A (10-17)-oriented surface of Sc2GeSe (space group No. 166) was studied in ML-r2SCAN+rVV10, where its electron work function equals 4.31 eV.
Within ML-r2SCAN+rVV10, amorphous Ge20Si32Sb6Te42 (remark: a learned potential made the glass) is found to have a per-atom formation energy of 0.09 eV per atom.
Within ML-r2SCAN+rVV10, a (100)-oriented surface of InBrF2 (space group No. 141) is found to have an E_vac − E_VBM of 7.88 eV.
Y2Rh3ZnGa4 (space group No. 115) was studied in ML-PBEsol, where its G-modulus equals 20.8 GPa.